Estimates, from a fitted model

ML-estimated compression modulus [gigapascals]
V₂FeO₆ = 78
cubic Mn₂NiH₆ (Fm-3m) = 72
Ag₅S₈ = 33.5
Zn₀.₈₃Fe₀.₁₇Se = 59
B₂As = 107
RbZnBr₃ = 13.5
YOs₄Ge₁₂ = 149
TeBrF₅ = 9.5
samarium digermanate = 139
Mg₃Sb₆Pt₂O₂₂ = 181
Al₂B₅ = 168
Al₆P = 81
SrV₂ = 53
YOs₄Bi₁₂ = 80
tetragonal YBrO (P4/nmm) = 44.3
Na₅TeFe₃Ge₆O₂₂ = 88